All values below are estimates from a machine-learned model of what the named method would give, not calculations or measurements. Some random noise has been added.

For reference, the ML-predicted r2SCAN meta-GGA minimum segregation energy (interface minus semiconductor interior, at the most favourable site) for an interface between Ba (bcc) and SiGe(110) containing Te substituting for Si (remark: an idealized interface) is about -3.1 eV.
Within the ML-predicted r2SCAN meta-GGA approximation, the best-site segregation energy (interface minus semiconductor interior) for the PtSi/Ge(110) heterointerface hosting substitutional C on the Ge site (remark: an idealized interface) takes the value about -0.7 eV.
Result for the O_Ge–Cd_Ge pair in zinc-blende Si₀.₅Ge₀.₅ (ordered mixed crystal), ML-predicted HSE06 hybrid DFT level, binding energy (positive if they attract) (between neutral defects): 1.84 eV.
Method: ML-predicted r²SCAN+rVV10; property: work of separation (relaxed, with the impurity staying on whichever surface gives the lower energy); structure: a layer of Ag(001) on a substrate of PtCoO2(01-12) (delafossite structure) with Mn at a coverage of 1.10 ML sandwiched between them (remark: this method has passed no lab check, and failed one on pairs that react); value: 2.94 J m-2.
If ML-predicted r²SCAN+rVV10 is used for HfO2(001) (baddeleyite structure) coated with Ta(110), with S at a coverage of 1/3 ML at the boundary (remark: this method failed a lab check: a work of adhesion's change between two substrates), the resulting relaxed separation energy per unit area is 0.9 J m-2.
The ML-predicted r2SCAN meta-GGA prediction for the separation energy per unit area (after relaxation, impurity kept on the side that minimizes the energy) of the Na(110)/Sc2O3(110) (bixbyite structure) stack with 0.42 ML of Cl between the layers (remark: not checked against measurements) is 0.9 J m-2.
Note on a vacant site bordered by two Mg and one Sb in substitutional positions in germanium: total complex binding energy (summed formation energies of the neutral constituents minus that of the neutral cluster) with ML-predicted HSE06 hybrid DFT is 3.99 eV.
The value we adopt for the ML-predicted HSE06 hybrid DFT binding energy (positive if they attract) (between neutral defects) of Ba on Ga's site next to F on O's site in β-Ga2O3 (C2/m) is 4.2 eV.
Using ML-predicted r2SCAN meta-GGA, we find that the relaxed separation work (lower of the values for leaving the impurity on the film or on the substrate) for the Re(0001)/VB(111) (CrB structure) junction incorporating 1.3e15 atoms/cm² of Cl (remark: not checked against measurements) is about 2.2 J m-2.
Density functional theory with ML-predicted r²SCAN+rVV10 puts the work of adhesion (energy per area to part the interface into relaxed surfaces, leaving the impurity where the energy is lower) for Mo(110) deposited over an amount of S equivalent to 0.56 ML on N-terminated Ta2N(11-21) (ε-Fe2N structure) (remark: this method has passed no lab check, and failed one on pairs that react) at 0.70 J m-2.
For the complex formed when the Nb interstitial joins a single S4V defect in diamond-cubic germanium (No. 227) (remark: all defects neutral), the ML-predicted HSE06 hybrid DFT stepwise interstitial binding energy is about 2.3 eV.
For S on a host lattice site placed at the Nb-on-Ge(111) interface (remark: an idealized interface), the bulk-to-interface transfer energy (dopant energy at the best interface site minus that in the semiconductor) at the ML-predicted r2SCAN meta-GGA level of theory is about -3.3 eV.
Entry for the complex formed by interstitial N and interstitial Ru in diamond cubic Si: ML-predicted HSE06 hybrid DFT association energy (neutral defects, isolated defects minus complex) = 1.8 eV.
ML-predicted r2SCAN meta-GGA | Sn(100) on ZrO2(110) (polar orthorhombic hafnia structure) with 11.7 F atoms per square nanometre where the two meet (remark: not checked against measurements) | relaxed work of adhesion | 1.39 J m-2
The ML-predicted r²SCAN+rVV10 functional places the impurity-modified work of separation for a layer of Bi(0001) on a substrate of MgB-terminated MgB2(10-14) (aluminium diboride structure) with F at a dose of 5.8e14 cm^-2 sandwiched between them (remark: this method has passed no lab check, and failed one on pairs that react) at about 0.4 J m-2.
